Sr3Ni4 (space group C2/m), (001) surface by ML-r²SCAN -> adsorption energy of H by r2SCAN -0.68 eV
melt-quenched amorphous Ga48Te28S24 (at.%) by ML-r2SCAN+rVV10 (remark: a learned potential made the glass) -> Young's modulus 42.9 GPa
Zn3AsTe2 (space group P-3m1, #164) by ML-r2SCAN+rVV10 -> bulk modulus 48.7 GPa
amorphous Ni67Zn33 by ML-r²SCAN (remark: a learned potential made the glass) -> density 8.75 g/cm³
Hg0.6875Zn0.25Cd0.0625Te/CdSe1−xTex (x = 0.8125) heterojunction (substrate: CdTe(001)) by ML-HSE06 + SOC (remark: this method failed a lab check) -> electron barrier from the first layer into the second 0.56 eV
Mo2C on H-terminated diamond(111) by ML-r²SCAN -> interface energy 1.94 J/m²
Rh2Ho (space group P6_3/mmc, #194) by ML-r²SCAN -> plasma frequency 3.10 eV
SnTe2(112) (space group I4/mcm, #140) by ML-r2SCAN+rVV10 -> work function 4.70 eV